Surrogate-model predictions for real and hypothetical materials (not first-principles results):

Calculations on rhombohedral CaZrN₂ [R3̄m, No. 166] with ML-GW (G0W0 from r2SCAN) yield an estimated band gap of 1.51 eV.

With ML-r2SCAN, we obtain for triclinic Dy₁₁Y₅O₂₄ [P1, No. 1] a bulk modulus of 154 GPa.

With ML-r2SCAN, we obtain for a MgAl/a-HfO₂ stack, with 7 O/nm² at the interface (remark: a learned potential made the glass) a unrelaxed work of separation of 3.60 J/m².

Calculations on Sr₂SnS₄(100) [Ama2]/ZnTe(110) [F4̄3m] with ML-r2SCAN+rVV10 (remark: this method failed a lab check) yield a work of separation of 0.41 J/m².